Estimates, from a fitted model

For each compound: ML-estimated bandgap [eV]; ML-estimated high-frequency permittivity; ML-estimated thermal conductivity [W m⁻¹ K⁻¹]; ML-estimated static dielectric constant
F3OTa = 5.24 3.07 2.69 22.3
Sr3MgTa0.04Nb1.96O9 = 3.83 4.24 2.62 36.6
AlDy4S9Sb = 2.19 6.8 0.78 18.3
TiSn8.5Ge0.5O20 = 3.93 4.18 18.8 16.2
Na1.7Li0.3MnGeO4 (Pc) = 3.30 2.79 2.46 8.1
K0.02SrLi0.98B5O9 = 6.17 2.60 2.44 6.9
RbAgZrSe3 = 1.16 7.6 0.60 36.6
Li0.66ZnO1.09S0.91 = 3.37 3.87 3.06 8.5
HgRb2Se2 = 2.63 4.17 0.69 8.2
Mg0.7Ni0.3H2 = 1.88 5.4 10.6 14.9
Cu2Se10SnSr3Zr2 = 1.24 7.8 0.65 21.2
Al3DyO6 = 6.97 3.24 5.8 10.7
CuSe1.7Te0.3 = 0.74 12.1 6.3 15.2
SbC0.04As0.96O3 = 3.63 4.12 1.55 11.1
Cs2Sn0.91Ga0.34I5.66 (Fm-3m) = 1.09 5.5 0.323 11.1
BiInTe3 = 0.29 21.3 0.56 72
ZnO0.95F0.05 = 3.36 3.57 18.8 8.5
Sn0.28Si3.72P2.65 = 1.23 12.1 7.2 15.8
Ga1.16Sb0.84Te0.03 = 0.64 18.1 3.80 21.7
Ag3Fe3S15SbYb6 = 1.29 8.1 1.23 17.8
MnBiS2Br0.95F0.05 = 1.57 8.3 0.92 31.2
Na1.84K0.16Nb4Se4O19 = 3.57 4.12 1.53 26.5
Fe2Ge0.6Si0.4Se4 = 0.73 9.3 1.61 13.4
As2Eu2Mn (Cmc2_1) = 0.77 10.7 1.90 15.8
CrKO7Sb2 = 2.42 3.40 4.09 9.8
Ge3Bi2.99Ag0.01O10.5 (C2/m) = 3.34 4.45 1.95 19.6
In0.1Ga0.9P = 2.24 9.1 23.9 11.3
Li3InP2 = 1.84 7.7 5.4 13.6
Al2BaS4 = 5.01 4.20 1.95 8.7
CaNiO2 = 2.73 4.49 9.9 12.8
NiO0.92F0.08 = 3.82 4.90 15.5 11.3
Bi3GdO6 (C2/c) = 2.89 5.6 1.24 29.1